Machine-learning estimates, not calculations

formula; theory; work of separation [J/m²]
Im-3m Ta(110) on Pm-3m MgPd(111); ML-estimated r2SCAN+rVV10; 3.41